Formula; Functional; Remark; Predicted bandgap energy with band tails included [eV]
Si27.5Mg8.7O63.8 glass; ML-HSE06; a learned potential made the glass; 5.60